Estimates for ideal, clean interfaces

Nb21S8(110) covered by YbIn(110) by ML-r2SCAN+rVV10 -> work of separation W_sep 2.8 J m-2
TmNiSb(110) covered by Cu2GeSe3(010) by ML-r2SCAN+rVV10 -> work of separation W_sep 1.6 J m-2